Values estimated by a neural network for known or invented materials

LaAgSnSeO2 (P-42m, No. 111); ML-DFT (r2SCAN); hole-polaron binding energy E_b 71 meV
Pd6Pt2Al (C2/m, No. 12); ML-DFT (r2SCAN); solar absorptance at zero transmittance 27.3 %
hexagonal CaAgAs(10-10) covered by tetragonal CuInSe2(101); ML-r2SCAN+rVV10 with HSE06 band edges; conduction-band offset (CuInSe2 minus CaAgAs) -0.32 eV
chromium diantimonide (CrSb2) (I4/mmm, No. 139); ML-DFT (r2SCAN); reflectivity for light of wavelength 450 nm 59.1 %
Sc3Hf2In3 (Immm, No. 71); ML-DFT (r2SCAN); cohesive energy (E_coh) 4.39 eV per atom
LaBe13 (Fm-3c); ML-DFT (r2SCAN); imaginary part of the dielectric constant due to interband transitions at 1.5 eV 15.8
NiAl2O4 (R3m); ML-r2SCAN+U; Weiss temperature -59 K
Sr2In8Pd3Rh3 (Fmmm); ML-DFT (r2SCAN); imaginary part of the dielectric constant due to interband transitions at 3 eV 9.2